Estimated by a model fitted to DFT

hexagonal Ru(0001) with a Td-WTe2(001) overlayer
functional: ML-predicted r²SCAN+rVV10
work of separation: 1.74 J/m²

Fm-3m LaS(100) on P63/mmc PdTe(10-10)
functional: ML-predicted r²SCAN+rVV10
work of separation: 1.52 J/m²

tetragonal CoSn2(101) with a trigonal HfTe2(0001) overlayer
functional: ML-predicted r²SCAN+rVV10
work of separation: 0.36 J/m²

Pm-3m ZrRu(110) on Pm-3m RbCaF3(100)
functional: ML-predicted r²SCAN+rVV10
remark: this method failed a lab check: work of separation
work of separation: 1.24 J/m²

hexagonal TaB2(10-11) with a hcp Tl(0001) overlayer
functional: ML-predicted r²SCAN+rVV10
work of separation: 1.24 J/m²

hexagonal Nb2GaC(0001) with a hexagonal TiB2(10-11) overlayer
functional: ML-predicted r²SCAN+rVV10
work of separation: 4.79 J/m²

P4/mbm Ta3B2(100) on I-42m V3S(101)
functional: ML-predicted r²SCAN+rVV10
work of separation: 4.58 J/m²

orthorhombic W2C(101) with a face-centered cubic Ni(110) overlayer
functional: ML-predicted r²SCAN+rVV10
work of separation: 4.96 J/m²

P63/mmc Hf2S(10-12) on Cmcm V2B3(010)
functional: ML-predicted r²SCAN+rVV10
work of separation: 3.86 J/m²

face-centered cubic Ag(110) with a δ-Ni2Si(001) overlayer
functional: ML-predicted r²SCAN+rVV10
work of separation: 2.58 J/m²

hexagonal LaGa2(0001) with a tetragonal VNi3(112) overlayer
functional: ML-predicted r²SCAN+rVV10
work of separation: 3.76 J/m²

Cmc21 Cs2S3(010) on Pm-3m Sr3BiN(110)
functional: ML-predicted r²SCAN+rVV10
work of separation: 0.54 J/m²